Estimates for ideal, clean interfaces

compound	functional	remark	work of separation W_sep [J m⁻²]
ZrSe₂(0001) [P3̄m1]/ZnCN₂(110) [I4̄2d] interface	ML-estimated r2SCAN+rVV10	-	0.28
V(110)/SrF₂(110) (fluorite type)	ML-estimated r2SCAN+rVV10	this method failed a lab check: a work of adhesion's change between two substrates	0.84
ZrSi₂(021) [Cmcm]/TiB(001) [Pnma] interface	ML-estimated r2SCAN+rVV10	-	3.43
FePt(101) [P4/mmm]/CaGeN₂(100) [I4̄2d] interface	ML-estimated r2SCAN+rVV10	this method failed a lab check: work of separation	2.97
NbSi₂(0001) [P6₂22]/Ho(0001) [P6₃/mmc] interface	ML-estimated r2SCAN+rVV10	-	3.28
La₂SiO₅(010) [P2₁/c]/KO(010) [Cmce] interface	ML-estimated r2SCAN+rVV10	-	0.8
Ba₂ZnBi₂(110) [Ibam]/Si₃N₄(112̄0) [P6₃/m] interface	ML-estimated r2SCAN+rVV10	-	1.82
TaB(111) [Cmcm]/Ag₃Sn(001) [Pmmn] interface	ML-estimated r2SCAN+rVV10	-	2.41
Pbam Y4C5(100) on P63/mmc Mg(10-10)	ML-estimated r2SCAN+rVV10	-	1.04
LaMg₂(100) [Fd3̄m]/ScAuSn(110) [F4̄3m] interface	ML-estimated r2SCAN+rVV10	this method failed a lab check: work of separation	2.18
NiB(111) [Cmcm]/ZrO₂(001) [P4₂/nmc] interface	ML-estimated r2SCAN+rVV10	this method failed a lab check: work of separation	0.84
Li₂Te(111) [Fm3̄m]/Th₃N₄(0001) [R3̄m] interface	ML-estimated r2SCAN+rVV10	-	0.57
Fm-3m LaMg3(110) on Pnma LaCrO3(001)	ML-estimated r2SCAN+rVV10	this method failed a lab check: work of separation	2.15
BiCuS₂(001) [Pnma]/SmSF(001) [P4/nmm] interface	ML-estimated r2SCAN+rVV10	-	0.44
Ta₂Si(101) [I4/mcm]/SrHg(100) [Pm3̄m] interface	ML-estimated r2SCAN+rVV10	-	2.12
Pbcn W2C(010) on Pm-3m SrMnO3(110)	ML-estimated r2SCAN+rVV10	this method failed a lab check: work of separation	3.12
Cu₃NbS₄(110) [P4̄3m]/BiGaO₃(001) [Pcca] interface	ML-estimated r2SCAN+rVV10	-	0.69
CaTi₂O₄(010) [Cmcm]/LaSe(100) [Fm3̄m] interface	ML-estimated r2SCAN+rVV10	-	1.28
Mo₂GaC(0001) [P6₃/mmc]/Ir₄Si₅(001) [P2₁/m] interface	ML-estimated r2SCAN+rVV10	-	4.57
NiAl(110)/Nb₂C(011̄1) (anti-CdI2 type)	ML-estimated r2SCAN+rVV10	this method has passed no lab check, and failed one on pairs that react	3.24
SrAg₅(0001) [P6/mmm]/FeP₂(001) [Pnnm] interface	ML-estimated r2SCAN+rVV10	this method failed a lab check: work of separation	2.22
YB₁₂(110) [Fm3̄m]/HfO₂(110) [Pca2₁] interface	ML-estimated r2SCAN+rVV10	this method failed a lab check: work of separation	2.85
YZn(100) [Pm3̄m]/Rb₂PtCl₆(111) [Fm3̄m] interface	ML-estimated r2SCAN+rVV10	this method failed a lab check: work of separation	2.46
Im-3m Na(110) on P63/mmc InGaO3(11-20)	ML-estimated r2SCAN+rVV10	this method failed a lab check: work of separation	2.11